Surrogate-model predictions

I4/mcm Ta2B(101) on Pm-3m SmRh(100) by estimated r2SCAN+rVV10 => ideal work of separation 4.68 J/m2
YMg(110) on top of neodymium metaborate (10-1) by estimated r2SCAN+rVV10 (remark: this method failed a lab check: work of separation) => ideal work of separation 1.25 J/m2